Every entry in this file is a machine-learned estimate of what the listed functional would return, not a calculated or measured result. Some random noise has been added.

The ML-hybrid DFT (HSE06) result for the trap binding energy (last interstitial only, all species neutral, positive if trapped) of the scandium interstitial bound to the Mg4V complex in diamond cubic Si (Fd-3m) is 2.39 eV.
With exchange and correlation described by ML-hybrid DFT (HSE06), the binding energy (neutral pair from neutral constituents, > 0 is attractive) for the Cl interstitial adjacent to the Mn interstitial in silicon (Si) is about 0.8 eV.
As for a vacancy with three Se on neighbouring lattice sites in diamond cubic Si (Fd-3m) after capturing a single aluminum interstitial (remark: all defects neutral), the interstitial-to-cluster binding energy with ML-hybrid DFT (HSE06) comes out at 2.2 eV.
For Au on the Ge site neighboring C on the Si site in zinc-blende Si0.5Ge0.5 (F-43m, cubic, alloy with ordered site occupancy), we find the ML-hybrid DFT (HSE06) binding energy (neutral defects, positive = bound) to be about 0.2 eV.
The ML-hybrid DFT (HSE06) prediction for the overall binding energy of a vacant site bordered by one Ge and three Bi in substitutional positions in diamond cubic Si (Fd-3m) (remark: all defects neutral) is about 5.7 eV.
